Machine-learning estimates, not calculations

## BaCu4S3(010) [Cmcm] covered by HfTe2(0001) [P-3m1]
ML-estimated r2SCAN+rVV10 results
remark: this method failed a lab check: work of separation
work of separation: 0.47 J/m²

## Rb2Te(110) [Fm-3m] covered by HoRh(110) [Pm-3m]
ML-estimated r2SCAN+rVV10 results
remark: this method failed a lab check: work of separation
work of separation: 0.76 J/m²

## Ta2O5(110) [C2/c] covered by TaP(103) [I4_1md]
ML-estimated r2SCAN+rVV10 results
remark: this method failed a lab check: work of separation
work of separation: 0.92 J/m²

## NiSi2(111) [Fm-3m] covered by MoO2(10-1) [P2_1/c]
ML-estimated r2SCAN+rVV10 results
work of separation: 1.59 J/m²

## SrS2(112) [I4/mcm] covered by HfIr3(100) [Pm-3m]
ML-estimated r2SCAN+rVV10 results
remark: this method failed a lab check: work of separation
work of separation: 2.79 J/m²

## Im-3m Cs(100) on Pm-3m SrMg(110)
ML-estimated r2SCAN+rVV10 results
work of separation: 0.37 J/m²

## Pt3Ge(211) [I4/mcm] covered by Ti2AlC(0001) [P6_3/mmc]
ML-estimated r2SCAN+rVV10 results
work of separation: 5.26 J/m²

## CaMg2Bi2(0001) [P-3m1] covered by InSe(0001) [P6_3/mmc]
ML-estimated r2SCAN+rVV10 results
work of separation: 0.34 J/m²

## TiS3(001) [P2_1/m] covered by HfZrO4(001) [P-1] [baddeleyite (001)]
ML-estimated r2SCAN+rVV10 results
work of separation: 0.33 J/m²

## Al(100) [Fm-3m] covered by Pd3B(001) [Pnma]
ML-estimated r2SCAN+rVV10 results
work of separation: 3.32 J/m²

## Pnma CsPbBr3(010) on R-3 BiI3(01-12)
ML-estimated r2SCAN+rVV10 results
work of separation: 0.38 J/m²

## BaTiO3(11-20) [R3m] covered by TiSe(10-10) [P6_3/mmc]
ML-estimated r2SCAN+rVV10 results
remark: this method failed a lab check: work of separation
work of separation: 1.25 J/m²